ML-DFT (r2SCAN) gives CaPtAl$_{2}$Sn in No. 107 a shear modulus of 34.6 GPa.

ML-DFT (r2SCAN) gives scandium carbodiimide (Sc$_{2}$(CN$_{2}$)$_{3}$) in No. 167 a shear modulus of 31.0 GPa.

ML-r2SCAN+rVV10 predicts that BeAl2Te4 in Amm2 has a shear modulus of 20.6 GPa.

ML-DFT (r2SCAN) gives Mg$_{32}$SiC$_{15}$ in No. 229 a shear modulus of 67 GPa.

ML-DFT (PBEsol) predicts that Na$_{2}$Zr$_{7}$Ta$_{4}$N$_{8}$ in No. 166 has a shear modulus of 80 GPa.

ML-r2SCAN+rVV10 predicts that SrIrSb in No. 62 has a shear modulus of 39.5 GPa.

ML-DFT (r2SCAN) gives Sc4Pd2ZnAl in P41212 a shear modulus of 37.8 GPa.

ML-DFT (r2SCAN) gives SnMgZn$_{4}$ in No. 191 a shear modulus of 20.1 GPa.